These notes report only estimates from a machine-learned model of what the named methods would give, not calculations or measurements. Some random noise has been added.

For amorphous Sc0.9Al0.1O1.5 on Si(001) with a substitutional B atom at the interface (remark: an idealized interface; a learned potential made the glass), the interface segregation energy (lowest-energy interface site minus semiconductor bulk site) at the ML-estimated r2SCAN level of theory is -0.5 eV.
Within the ML-estimated r2SCAN approximation, the interface segregation energy (referenced to the dopant inside the semiconductor, negative if the best interface site attracts it) for TaB2 on Si(110) with an extra Pd atom between lattice sites at the interface (remark: an idealized interface) takes the value -2.0 eV.
For the interface segregation energy (lowest-energy interface site minus semiconductor bulk site) for a single Ni interstitial at the junction of CuSe2 and Ge(111) (remark: an idealized interface), the ML-estimated r2SCAN value is -0.3 eV.
For Ti2Cu3 on Si(110) with a single Cl interstitial at the interface (remark: an idealized interface), the bulk-to-interface segregation energy expected from ML-estimated r2SCAN is -3.66 eV.
We consider an interface between NbGe2 (CrSi2 type) and Ge(110) containing the Pt interstitial (remark: an idealized interface), for which the ML-estimated r2SCAN solute segregation energy (energy with the dopant at its preferred interface site less that with it in the semiconductor) is -2.34 eV.
This section concerns B substituting for Si where NbB2 meets Si(110) (remark: an idealized interface), whose bulk-to-interface segregation energy in ML-estimated r2SCAN is -0.9 eV.
Our ML-estimated r2SCAN estimate of the segregation energy (best interface site versus semiconductor bulk, negative values favour pile-up) for B substituting for Ge at the Ge(110) face beneath a layer of V3Ge (remark: an idealized interface) is -0.8 eV.
The ML-estimated r2SCAN number for the dopant segregation energy of substitutional Se on the Si site at an interface site in the Ti2Pd3/Si(001) stack (remark: an idealized interface) is -1.9 eV.
For the W interstitial at an interface site in the PdIn/Ge(001) stack (remark: an idealized interface), we find the ML-estimated r2SCAN bulk-to-interface transfer energy (dopant energy at the best interface site minus that in the semiconductor) to be -2.4 eV.
Density functional theory with ML-estimated r2SCAN puts the best-site segregation energy for Hf3Si2 on Ge(111) with the Sc interstitial at the interface (remark: an idealized interface) at -2.7 eV.
ML-estimated r2SCAN | an interface between TiN (rock salt) and Ge(110) containing a single Mg atom replacing Ge (remark: an idealized interface) | interface segregation energy | -2.34 eV
For Be substituting for Si at the junction of Co and Si(001) (remark: an idealized interface), ML-estimated r2SCAN gives the segregation energy (energy change on moving the dopant from inside the semiconductor to its most stable interface site) as -1.7 eV.
